Machine-learning estimates, not calculations

Crystal  Method  Remark  Result
P4/mbm Mo3B2(100) on I-42m Cu2CdSnTe4(001)  estimated r²SCAN+rVV10  this method failed a lab check: work of separation  work per unit area to separate the interface into two free surfaces 2.5 J/m2
HfSiO4 (100) (zircon structure) covered by Ru (0001)  estimated r²SCAN+rVV10  this method failed a lab check: a work of adhesion's change between two substrates  reversible work per unit area to separate the interface into two free surfaces 1 J/m2